Crystal	Space group	Case	Functional	Remark	Result
Pa-3 CoS2(100)/Pa-3 RuS2(100) interface	-	-	ML-r2SCAN+rVV10 with HSE06 band edges	this method failed a lab check	φBn 0.38 eV
hexagonal C1 Ga2 V2	No. 194	(10-10) surface	ML-RPBE	-	nitrogen adsorption energy calculated with the RPBE functional -0.60 eV
LaSi2 on diamond(110)	-	-	ML-r2SCAN with HSE06 band edges	this method failed a lab check	φBn 4.18 eV
orthorhombic Co1 Ge2 Pr1	No. 63	(130) surface	ML-r2SCAN+rVV10	-	surface energy σ 1.36 J/m^2
cubic Ga2 Ni1 O4	No. 227	oxygen vacancy defect	ML-HSE06 hybrid DFT	further charges may be stable	(+/0) level relative to the valence band maximum 2.40 eV
Sr2Cu3O2Se2	I4/mmm	neutral O vacancy, O-rich	ML-r2SCAN meta-GGA	-	formation enthalpy 3.49 eV
monoclinic Br1 F1 Hg2	No. 8	-	ML-r2SCAN+rVV10	-	shear modulus G 7.6 GPa
triclinic C18H20Co4ZnO6	No. 2	-	ML-r2SCAN+rVV10	-	effective mass of holes 23.0 m₀
CaSeO4·2H2O	C2/c	-	ML-r2SCAN+rVV10	-	electron band mass 0.60 m₀
AgTi3S6	R-3	-	ML-HSE06 hybrid DFT	-	estimated bandgap energy 0.00 eV
ScPt/SiGe(110) stack	-	-	ML-r2SCAN with HSE06 band edges	this method failed a lab check	φBn 0.57 eV
cubic Ho2 O7 Si2	No. 227	-	ML-r2SCAN meta-GGA	-	bulk modulus B 250 GPa
orthorhombic Ba4 Ca3 H14	No. 63	-	ML-HSE06 hybrid DFT	-	high-frequency dielectric constant 3.85
Ti on AlGaAs2(001)	-	-	ML-r2SCAN meta-GGA	-	interface energy per unit area -0.70 J/m^2
Zr2Pd on Si(001), with segregated P	-	-	ML-r2SCAN with HSE06 band edges	this method failed a lab check	φBn 0.31 eV
B3 AlSb	-	iron interstitial	an ML model of the study of a defect (r2SCAN+rVV10, against HSE06's band edges)	further charges may be stable	mid-gap defect formation energy in the most favourable chemical-potential limit 2.23 eV
LuZrTaO6	P42nm	-	ML-HSE06 hybrid DFT	-	high-frequency dielectric constant 4.23
F-43m YNiSb(110) deposited on P2_1/c ZrO2(11-1)	-	-	ML-r2SCAN+rVV10	this method failed a lab check	work of separation 1.26 J/m^2
Pd impurity in HCP Co at T = 700 K	-	-	ML-r2SCAN meta-GGA	-	ΔG_seg at grain boundaries -0.26 eV
monolayer PdSe2 supported on RuAl(110)	-	-	ML-r2SCAN+rVV10	-	unrelaxed separation energy per unit area 3.59 J/m^2
In2Ga3Bi2PO9	P31m	-	ML-r2SCAN meta-GGA	-	shear modulus G 39.4 GPa
LaF3	Pnma	(100) surface, from the bulk band edges	ML-HSE06 hybrid DFT	-	VBM depth below vacuum 10.09 eV
P-3m1 CaMg2Sb2(0001) deposited on I4/mmm Ba2ZnN2(001)	-	-	ML-r2SCAN+rVV10 with HSE06 band edges	-	hole barrier from CaMg2Sb2 into Ba2ZnN2 0.81 eV
orthorhombic Co1 Ge2 Zr1	No. 63	-	ML-r2SCAN+rVV10	-	enthalpy of formation -0.49 eV/atom
monoclinic Ca3 Cu2 Ge3	No. 12	-	ML-r2SCAN meta-GGA	-	free-carrier plasma frequency 3.44 eV
P-3m1 SiTe2(01-11) deposited on Immm V3B4(110)	-	-	ML-r2SCAN+rVV10	this method failed a lab check	work of separation 2.08 J/m^2
rhombohedral Cu1 Se1 Y2	No. 166	-	ML-r2SCAN meta-GGA	-	shear modulus G 33.4 GPa
amorphous Si86Ta14 oxynitride with 28% N	-	-	an ML model of a learned potential	-	density 3.32 g cm⁻³
Mg2GaSbN4	Pmn21	-	ML-HSE06 hybrid DFT	-	high-frequency dielectric constant 4.90
Sc3RuC4/Si(110) stack	-	-	ML-r2SCAN meta-GGA	-	interface energy per unit area 0.23 J/m^2
monoclinic Ba1 O4 Sr1	No. 11	-	ML-G0W0 with spin-orbit coupling	-	estimated bandgap energy 5.77 eV
In0.9375Ga0.0625P/Hg0.25Cd0.75S0.875Te0.125 on InP(001)	-	-	ML-HSE06 + spin-orbit coupling	this method failed a lab check	hole barrier from In0.9375Ga0.0625P into Hg0.25Cd0.75S0.875Te0.125 0.29 eV